Values estimated by a neural network for materials that may not exist (not calculations):

ML-r2SCAN+rVV10 run on LaYSiS5 (space group P212121) finished: predicted band gap = 2.4 eV
ML-r2SCAN run on InTaAs3 (space group R-3, rhombohedral) finished: shear modulus G = 28 GPa
ML-r2SCAN run on amorphous Ge30Sb9Se61 (remark: a learned potential made the glass) finished: static relative permittivity = 13
ML-r2SCAN+rVV10 with HSE06 band edges run on P4/nmm ZrSiSe(001) on Pm-3m CsPbCl3(100) (remark: this method failed a lab check) finished: Schottky barrier Φ_n = 1.3 eV
ML-r2SCAN run on bcc Cr, isolated Ga solute atom finished: heat of solution ΔH_sol from the pure element = -0.2 eV
ML-r2SCAN and r2SCAN+rVV10 run on LaYIn2Se4 (space group P2/m, monoclinic) finished: static relative permittivity = 30
ML-r2SCAN+rVV10 with HSE06 band edges run on YCuO2 (11-20) (P63/mmc) grown on CuGaTe2 (110) (I-42d) finished: ΔE_v (YCuO2 relative to CuGaTe2) = -1.4 eV
ML-r2SCAN run on Ca2Rh3Cd (space group P4/mmm, tetragonal), (112) surface plane finished: work function Φ = 3.3 eV